Estimates for ideal, clean interfaces

Cr₂AlC(0001) deposited on BeO(0001)B | ML-r²SCAN+rVV10 (remark: this method failed a lab check: work of separation) | work of separation 2.48 J/m^2
W(110)/TiAl-terminated Ti₃AlC(111) | ML-r²SCAN+rVV10 (remark: this method has passed no lab check, and failed one on pairs that react) | work of separation 5.55 J/m^2
PtSb(101̄0) deposited on Ag₂ZnSnS₄(001) | ML-r²SCAN+rVV10 (remark: this method failed a lab check: work of separation) | work of separation 0.79 J/m^2
In(101) deposited on SnSe(111) [Cmcm] | ML-r²SCAN+rVV10 (remark: this method failed a lab check: work of separation) | work of separation 0.63 J/m^2
SiTe₂(011̄1) deposited on CaBr₂(100) | ML-r²SCAN+rVV10 (remark: this method failed a lab check: work of separation) | work of separation 0.18 J/m^2
tetragonal YSi₂(001) deposited on Ca₄Al₆O₁₃(100) | ML-r²SCAN+rVV10 (remark: this method failed a lab check: work of separation) | work of separation 0.73 J/m^2
Ca(111) deposited on IrGe(001) | ML-r²SCAN+rVV10 | work of separation 2.62 J/m^2
I4/mmm NbGa3(101) on Fd-3m SrPd2(111) | ML-r²SCAN+rVV10 | work of separation 2.35 J/m^2